Estimates for ideal, clean interfaces

InSe(0001) (R3m) covered by BAs(111)B (F-43m) by estimated r2SCAN+rVV10 -> W_sep 0.3 J/m²
Sb(0001) (R-3m) covered by Ta2GaC(0001) (P6_3/mmc) by estimated r2SCAN+rVV10 -> W_sep 1.9 J/m²
HfMo2(110) (Fd-3m) covered by Cu2GeTe3(010) (Imm2) by estimated r2SCAN+rVV10 -> W_sep 2.9 J/m²
R-3m Ba3Nb2O8(01-12) on Fm-3m Mg2Sn(110) by estimated r2SCAN+rVV10 -> W_sep 0.8 J/m²
NiAs(10-10) (P6_3/mmc) covered by TaN(10-10) (P-6m2) by estimated r2SCAN+rVV10 -> W_sep 0.7 J/m²
I-42d CdGeAs2(110) on Fm-3m SrF2(110) by estimated r2SCAN+rVV10 -> W_sep 0.5 J/m²
film of K(110) on TaC(110) by estimated r2SCAN+rVV10 (remark: this method has passed no lab check, and failed one on pairs that react) -> W_sep 1.3 J/m²
TiAl(101) (P4/mmm) covered by W5Si3(100) (I4/mcm) by estimated r2SCAN+rVV10 -> W_sep 3 J/m²
NbPd3(001) (I4/mmm) covered by MoSi2(110) (I4/mmm) by estimated r2SCAN+rVV10 -> W_sep 4.5 J/m²
Pnma GeS(001) on P-31m PbSb2O6(10-12) by estimated r2SCAN+rVV10 -> W_sep 0.9 J/m²
CaCrO4(110) (I4_1/amd) covered by 6H SiC(0001)A by estimated r2SCAN+rVV10 -> W_sep 2.5 J/m²
P63/mmc Zr(10-11) on Fd-3m YNi2(111) by estimated r2SCAN+rVV10 -> W_sep 3.4 J/m²